| Compound | Symmetry | Functional | ħω_p [eV] |
|---|---|---|---|
| MgCo2Mn | Fm-3m, No. 225 | ML-DFT-r2SCAN | 3.53 |
| Y3Sc2GaAgPd | P3m1, No. 156 | ML-DFT-r2SCAN | 2.20 |
| Pd8Au2Ga | P-1, No. 2 | ML-DFT-r2SCAN | 3.96 |
| ordered Ba0.125Ca0.875MgAl0.125Ga0.875 | P4/nmm, No. 129 | ML-DFT-r2SCAN | 2.98 |
| Ba2CuZn | R3m, No. 160 | ML-r2SCAN+rVV10 | 3.11 |
| SrMg5Cu2 | Immm, No. 71 | ML-DFT-r2SCAN | 5.81 |
| Mn2Pd5Cr | Pbam | ML-DFT-r2SCAN | 3.89 |
| Am2W9O18 | I4/mmm, No. 139 | ML-DFT-r2SCAN | 0.98 |
| Li3Ga11 | Immm, No. 71 | ML-DFT-r2SCAN | 5.79 |
| RaSr3Ca4Mg8Si8 | R-3m, No. 166 | ML-DFT-r2SCAN | 0.74 |
| GdPd2Si2 | I4/mmm, No. 139 | ML-DFT-r2SCAN | 4.96 |
| Zn5Pt | Cmmm, No. 65 | ML-DFT-r2SCAN | 7.82 |
| Ba2Pt5Ge4 | P2/m, No. 10 | ML-DFT-r2SCAN | 3.29 |
| LaPdSi3 | I4mm, No. 107 | ML-DFT-r2SCAN | 4.60 |
| Ni2ZrZn | P63/mmc, No. 194 | ML-DFT-r2SCAN | 4.36 |
| W2MoSn | P4/nmm, No. 129 | ML-DFT-r2SCAN | 4.06 |
| ordered Ti0.5Zr0.5HfMgAu | P-4m2, No. 115 | ML-DFT-r2SCAN | 2.80 |
| Zr6FeRu5 | Immm, No. 71 | ML-DFT-r2SCAN | 3.79 |
| Ba2Ag5Mg5 | P4212, No. 90 | ML-DFT-r2SCAN | 3.69 |
| LaZn2Cu10Ag7Sn7 | P-31m, No. 162 | ML-DFT-r2SCAN | 4.72 |
| AuNiRhIr | R3m, No. 160 | ML-DFT-r2SCAN | 5.58 |
| W5RhIr4 | P4/mmm, No. 123 | ML-DFT-r2SCAN | 6.84 |
| Zr3Au4 | R-3, No. 148 | ML-DFT-r2SCAN | 2.28 |
| ScMoB4 | Pmma, No. 51 | ML-DFT-r2SCAN | 3.34 |